Estimates for ideal, clean interfaces

W-terminated ditungsten boride (001)–osmium (0001) interface
functional: ML-estimated r2SCAN+rVV10
remark: this method has passed no lab check, and failed one on pairs that react
work of separation: 6.33 J/m²

titanium digermanide (010)/Pd₃Sn (111)
functional: ML-estimated r2SCAN+rVV10
work of separation: 2.64 J/m²

R-3 Mo3Te4(01-12) on Fm-3m NaBr(110)
functional: ML-estimated r2SCAN+rVV10
remark: this method failed a lab check: work of separation
work of separation: 0.3 J/m²

lanthanum copper oxyselenide (102)/Sr₃Sn₂O₇ (100)
functional: ML-estimated r2SCAN+rVV10
work of separation: 1.07 J/m²

ScPt₃ (110)/monoclinic molybdenum dioxide (101̄)
functional: ML-estimated r2SCAN+rVV10
work of separation: 1.97 J/m²

Ti₂AlC (0001)/MgAu (111)
functional: ML-estimated r2SCAN+rVV10
work of separation: 3.26 J/m²

Ge₂ON₂ (110)/indium nitride (101̄0)
functional: ML-estimated r2SCAN+rVV10
work of separation: 2.01 J/m²

KPrO₂ (101̄4)/strontium metaniobate (010)
functional: ML-estimated r2SCAN+rVV10
work of separation: 1 J/m²